Calculated results with some random noise added

approximate HSE06 gives Au interstitial with charge +1 in rhombohedral YOF a migration energy (within the (0 0 1) plane) of 1.71 eV. approximate HSE06 gives the -1 state of Br atom at an interstitial site in zircon, ZrSiO4 (remark: In r2SCAN a form with the displaced host atom further from the guest, or the host further rearranged, lies up to 1.1 eV below the lowest compact form) a long-range migration barrier (along [0 0 1]) of 0.17 eV. approximate r2SCAN gives Si migration by the interstitial mechanism in HfO2 [P21/c] (monoclinic, charge +4) a migration barrier (within the (1 0 0) plane) of 2.59 eV. approximate r2SCAN gives interstitial Fe, q = +3 in Sc2O3 [Ia-3] (bixbyite, unpaired electrons: 5) a migration energy (in all three dimensions) of 1.6 eV. approximate HSE06 predicts that the interstitial As atom carrying total charge -1 in BeO [P63mc] (wurtzite) has a migration barrier (in all three dimensions) of 0.83 eV. approximate HSE06 gives mobile interstitial Al in the +3 charge state in rock-salt MgO a migration barrier (in all three dimensions) of 1.12 eV. approximate HSE06 predicts that interstitial Br atoms [+1] in AlN [P63mc] (wurtzite) (remark: In r2SCAN another form that isn't compact lies up to 0.2 eV below the one that the barrier counts from) has an energy barrier for diffusion (excluding formation) (in all three dimensions) of 1.69 eV. approximate r2SCAN predicts that Fe atom at an interstitial site carrying total charge +2 in 4H-SiC (remark: At the highest saddle the closed shell isn't the lowest electronic state; If the spin changes on the way, to 4 unpaired electrons, the barrier in r2SCAN could be as low as 2.48 eV; If the spin changes on the way, to 4 unpaired electrons, the barrier in HSE06 could be as low as 2.27 eV; If the spin changes on the way, to 2 unpaired electrons, the barrier in r2SCAN in the smaller cell could be as low as 2.63 eV) has a rate-limiting migration barrier (within the (0 0 1) plane) of 3.07 eV. approximate HSE06 gives Mg_i in the +2 charge state in MoS2 [P63/mmc] (bulk 2H) an energy barrier for diffusion (excluding formation) (within the (0 0 1) plane) of 0.94 eV. approximate r2SCAN predicts that the +5 state of the interstitial Ta atom in HfZrO4 (ordered ferroelectric) (remark: The r2SCAN search in the smaller supercell gave a path whose top lies 0.3 eV above this path's highest saddle in that same cell; r2SCAN's barrier changed by -0.65 eV from the smaller supercell to the larger, so it may not be converged in the cell's size) has a migration barrier (along [1 0 -1]) of 2.38 eV. approximate r2SCAN gives P migration by the interstitial mechanism in ZnTe [F-43m] (zinc-blende, charge -1) (remark: The final single points moved r2SCAN's barrier by -0.15 eV, so it depends on the k-points, or on which electronic state a run finds) a migration energy (at least along [1 0 -1]) of 0.84 eV. approximate r2SCAN predicts that the interstitial Li atom [+1] in TiO2 (anatase) has a rate-limiting migration barrier (in all three dimensions) of 0.45 eV. approximate r2SCAN gives the Mn interstitial in charge state +2 in Si2N2O (orthorhombic, unpaired electrons: 5) a migration energy (along [0 0 1]) of 0.22 eV. approximate HSE06 gives Al on interstitial sites in the +3 charge state in YF3 [Pnma] (orthorhombic) a migration energy (along [0 1 0]) of 2.19 eV. approximate r2SCAN gives the +1 state of the Al interstitial in zinc-blende InP a diffusion barrier (in all three dimensions) of 0.57 eV. approximate r²SCAN predicts that vacancy-assisted diffusion of substitutional vanadium on molybdenum sites in molybdenum has a migration barrier (in all three dimensions) of 1.2 eV. approximate r2SCAN predicts that W in interstitial configuration with charge +3 in GeO2 [P42/mnm] (rutile, unpaired electrons: 1) has a rate-limiting migration barrier (along [0 0 1]) of 2.81 eV. approximate r2SCAN predicts that Cl_O with a neighbouring V_O [+3] in rhombohedral LiTaO3 (remark: The guest and the vacancy have formal charges of one sign, so they may repel, and be kept together only by the definition) has a migration barrier (within the (0 0 1) plane) of 1.49 eV.